{"formula": "cobalt gallium germanide (CoGaGe2)", "sg": "P2/c", "case": "(010) slab", "xc": "ML-r2SCAN", "surface energy [J/m2]": 1.0}
{"formula": "intermetallic ScTi4Zn2(101) slab", "sg": "I4/mmm", "xc": "ML-r2SCAN", "surface energy [J/m2]": 1.8}
{"formula": "CaTiO3", "sg": "R-3c", "case": "(11-20) surface", "xc": "ML-r2SCAN", "surface energy [J/m2]": 1.2}
{"formula": "tantalum palladium telluride (TaPd6Te)", "sg": "P4/mmm", "case": "(100) slab", "xc": "ML-r2SCAN", "surface energy [J/m2]": 1.1}